Values estimated by a neural network for known or invented materials.

## YZr3C4 [Pm-3m], (100) surface plane
an ML model of the study of adsorption in HSE06+D4 (starting from r2SCAN's structures) results
HSE06+D4 adsorption energy of hydrogen: -1.6 eV

## ZnFe2SnN4 [Pmn21], (110) surface plane
ML-RPBE results
oxygen adsorption energy calculated with the RPBE functional: 1.7 eV

## Zr2Pd3Hg [P4mm], (110) surface plane
ML-RPBE results
carbon adsorption energy calculated with the RPBE functional: 2.6 eV

## NbO2 [P42/mnm], (100) surface plane
ML-r²SCAN results
r²SCAN ΔE_ads(F): -1.9 eV

## MgGe4Sn [F-43m], (111) surface plane
ML-BEEF-vdW, on RPBE's structures results
BEEF-vdW hydrogen adsorption energy E_ads: -0.2 eV

## TiBi5CN5 [R-3m], (10-11) surface
ML-RPBE results
chlorine adsorption energy calculated with the RPBE functional: -0.7 eV

## NaCuZrS3 [Pnma], (100) surface
an ML model of the study of adsorption in HSE06 (starting from r2SCAN's structures) results
HSE06 adsorption energy of OH: 1.1 eV

## HfZrN2 [R-3m], (10-14) surface plane
an ML model of the study of adsorption in HSE06 (starting from r2SCAN's structures) results
HSE06 adsorption energy of CH3: 0.2 eV